# ML estimates for real and hypothetical materials

| crystal | symmetry | method | remark | result |
|---|---|---|---|---|
| V(110)/LaAlO₃(101̄0) | - | ML-r2SCAN+rVV10 | this method failed a lab check | work of separation (WoS) 2.11 J m⁻² |
| monoclinic Cs₂Ni₃F₈ | C2/m | ML-r2SCAN+U | - | electron effective mass m* 15.0 m0 |
| amorphous tantalum barium aluminum yttrium oxide (Ta₀.₅Ba₀.₂₆Al₀.₁₇Y₀.₀₇O₁.₈₇) | - | ML-r2SCAN+rVV10 | a learned potential made the glass | Young's modulus E 73 GPa |
| monoclinic Sc₂SnSe₅ | C2/m | ML-r2SCAN+rVV10 | - | predicted band gap Eg 0.59 eV |
| tetragonal Cs₄CuF₆ | P4/mnc | ML-r2SCAN | - | electron effective mass m* 18.9 m0 |
| triclinic C₁₁H₁₂N₂O₄S | P1̄ | ML-r2SCAN+rVV10, quasi-harmonic to first order | - | average linear CTE at 300 K (r2SCAN) 21.2 ppm/°C |
| orthorhombic Ta₂NbGaPt₂(2 2 1) surface | Cmmm | ML-r2SCAN | - | γ_surf 2.21 J m⁻² |
| H-doped hcp-Co at 450 K | - | ML-r2SCAN | - | free energy of solute segregation to grain boundaries -0.19 eV |